Estimated by a model fitted to DFT

formula & symmetry & case & functional & result \\
\hline
InGaZnO4 & P2/m & tungsten migration by the interstitial mechanism, ordered crystalline, charge +1 & ML-estimated r2SCAN & rate-limiting migration barrier 0.97 eV \\
ZrN & Fm-3m & zinc hopping via vacancies, rock-salt, on Zr's site, paired with a vacancy of Zr & ML-estimated r2SCAN & migration barrier 3.42 eV \\
ZrO2 & P21/c & interstitial C atoms in the +2 charge state, monoclinic & estimated r2SCAN & rate-limiting migration barrier 1.27 eV \\
4H-SiC & - & Hf_Si bound to a nearest-neighbour Si vacancy in the +2 charge state & ML-r2SCAN & activation energy for migration 5.41 eV \\
AlAs & F-43m & interstitial zinc diffusion, zinc-blende, charge 0 & ML-predicted r2SCAN & energy barrier for diffusion (excluding formation) 0.89 eV \\
Ga2O3 & - & Cu_Ga–V_Ga pair in the -5 charge state, β-phase & ML-predicted HSE06 & migration barrier 1.9 eV \\
CdTe & - & Ru(i) in charge state +2, zinc-blende & ML-r2SCAN & kinetic barrier to long-range diffusion 0.75 eV \\
YF3 & Pnma & diffusing Cu interstitials, q = +1, orthorhombic & ML-estimated HSE06 & migration energy 1 eV \\
SiO2 & P3221 & migration of interstitial Ga, α-quartz, charge -1 & ML-r2SCAN & migration barrier 0.78 eV \\
CaF2 & Fm-3m & Ge(i) in charge state +2, fluorite-type & ML-estimated HSE06 & hopping barrier for long-range diffusion 1.68 eV \\
bulk 2H-WSe2 & - & +1 state of the interstitial Ti atom & surrogate HSE06 & long-range migration barrier 1.65 eV \\
monoclinic HfO2 & - & vacancy-assisted Si on O sites (with V_O) in charge state 0 & ML-r2SCAN & migration barrier 2.85 eV \\
TiN & Fm-3m & fluorine hopping via vacancies, rock-salt, on Ti's site, paired with a vacancy of Ti & ML-estimated r2SCAN & long-range migration barrier 3.39 eV \\
GaP & F-43m & Si_Ga + V_Ga complex in the -2 charge state, zinc-blende & ML-HSE06 & migration energy 2.64 eV \\
Cu2O & Pn-3m & interstitial Ru diffusion, cuprite, charge +4 & surrogate r2SCAN & activation energy for migration 1.14 eV \\
LiTaO3 & - & N on O moving with a neighbouring V_O in the -1 charge state, rhombohedral & ML-predicted r2SCAN & rate-limiting migration barrier 3.35 eV \\
GaAs & F-43m & S atom at an interstitial site in the +2 charge state, zinc-blende & surrogate r2SCAN & hopping barrier for long-range diffusion 1.21 eV \\
In2O3 & Ia-3 & 0 state of the interstitial Pt atom, bixbyite & ML-predicted r2SCAN & migration enthalpy 1.47 eV \\
InGaAs2 & P-4m2 & Si on interstitial sites carrying total charge +4, ordered zinc-blende & ML-estimated HSE06 & activation energy for migration 1.48 eV \\